Approximate values: calculated results with some random noise added.

The predicted binding energy (positive if they attract) (between neutral defects) for the ($\mathrm{Cl_{O}}$ + $\mathrm{N_{O}}$) complex in alpha-alumina, using approximate HSE, is about 5.83 eV.
For the binding energy (positive if they attract) (between neutral defects) of the ($\mathrm{V_{Ge}}$ + $\mathrm{H_{i}}$) complex in germanium-I, approximate HSE yields 2.15 eV.
According to approximate HSE, the binding energy (positive if they attract) (between neutral defects) for the ($\mathrm{Mg_{Hf}}$ + $\mathrm{F_{i}}$) complex in monoclinic hafnium oxide (remark: Mg_Hf–F_i(-1) can rearrange into a lower defect; Mg_Hf–F_i can rearrange into a lower defect; the host may rearrange around F_i(0); F_i can rearrange into a lower defect) equals 0.95 eV.
The binding energy (positive if they attract) (between neutral defects) for the ($\mathrm{Nb_{Ti}}$ + $\mathrm{V_{O}}$) complex in rutile titanium dioxide (remark: sensitive to the host's soft mode), according to approximate HSE, is about -0.1 eV.
If approximate HSE is used for the ($\mathrm{Ge_{Ga}}$ + $\mathrm{H_{i}}$) complex in beta-gallium oxide (C2/m), the resulting binding energy (positive if they attract) (between neutral defects) is about -0.06 eV.
We report the approximate HSE binding energy (positive if they attract) (between neutral defects) for La on Al's site next to Si on Al's site in alpha-Al2O3 (R-3c) as 0.2 eV.
The short answer is that the approximate HSE binding energy (positive if they attract) (between neutral defects) for the ($\mathrm{Cl_{O}}$ + $\mathrm{Hf_{Zr}}$) complex in monoclinic zirconia (P2$_1$/c) is -0.81 eV.
The binding energy (positive if they attract) (between neutral defects) that approximate HSE assigns to the ($\mathrm{Ge_{La}}$ + $\mathrm{Hf_{La}}$) complex in hexagonal lanthanum oxide (P$\bar{3}$m1) (remark: the host may rearrange around Ge_La–Hf_La(0); a level of Hf_La(0) may be missing) is about 2.94 eV.
For the ($\mathrm{Sn_{Ga}}$ + $\mathrm{O_{i}}$) complex in IGZO (P2/m, alloy in an ordered configuration), the binding energy (positive if they attract) (between neutral defects) expected from approximate HSE is 0.39 eV.
For the binding energy (positive if they attract) (between neutral defects) of the ($\mathrm{Ge_{Zr}}$ + $\mathrm{F_{i}}$) complex in monoclinic zirconia (P2$_1$/c) (remark: Ge_Zr–F_i can rearrange into a lower defect; the host may rearrange around F_i(0); F_i can rearrange into a lower defect), approximate HSE yields 0.6 eV.
